Machine-learning estimates, not calculations

Task: estimate the surrogate HSE result for the N_O–Sr_Sn pair in romarchite (SnO) (remark: shallow levels aren't counted).
Answer: acceptor level (0/−) above Ev 0.32 eV

Task: estimate the ML-predicted HSE result for the C_N–O_i pair in hexagonal GaN (remark: shallow levels aren't counted).
Answer: transition level (4+/3+) above Ev 0.2 eV

Task: estimate the ML-estimated HSE result for the Sn_Cd–Ti_Cd pair in zinc-blende CdTe (remark: shallow levels aren't counted).
Answer: transition level (2+/0) above Ev 0.92 eV

Task: estimate the ML-estimated HSE result for In on Hf's site next to Mn on Hf's site in monoclinic HfO2 (space group P21/c) (remark: shallow levels aren't counted).
Answer: triple acceptor level (2−/3−) above Ev 3.11 eV

Task: estimate the ML-estimated HSE result for B on Si's site next to C on N's site in β-Si3N4 (space group P63/m) (remark: shallow levels aren't counted).
Answer: double donor level (2+/+) above Ev 0.11 eV

Task: estimate the ML-HSE result for the Re_In–Va_In pair in ZB InP (remark: shallow levels aren't counted).
Answer: acceptor level (0/−) above Ev 0.48 eV

Q: What does ML-HSE give for the Sc_Al–H_i pair in rhombohedral LaAlO3 (remark: shallow levels aren't counted)?
A: The double donor level (2+/+) above Ev is 0.09 eV.

Task: estimate the ML-estimated HSE result for the Hf_B–Va_N pair in h-BN (remark: shallow levels aren't counted).
Answer: double acceptor level (−/2−) above Ev 5.51 eV